Values estimated by a neural network for known or invented materials (not first-principles results):

We ran ML-r2SCAN meta-GGA on GeCr3O8 (space group C2/c) and found that its bulk modulus B0 is 253 GPa. We ran ML-r2SCAN meta-GGA on melt-quenched amorphous Al33Hf3.5Sc2.8O60.7 (remark: a learned potential made the glass) and found that its static relative permittivity εr is 10.